Machine-learning estimates for possibly hypothetical materials

compound; space group; method; remark; result
a-Ga0.08Ge0.3Te0.62; -; ML-HSE06; a learned potential made the glass; predicted electronic gap not counting tail states 1.26 eV
europium magnesium aluminum silicide Eu12MgAl2Si9; Pmm2, no. 25; ML-r2SCAN; -; K_0 44.5 GPa
Cu15Zn8InGe8S32; P-4, no. 81; ML-r2SCAN; -; electron effective mass m* 0.208 m_0
R-3m CdCl2(0001) grown on P42/nmc ZrO2(100); -; ML-r2SCAN+rVV10 with HSE06 band edges; -; ΔE_v (CdCl2 relative to ZrO2) -2.16 eV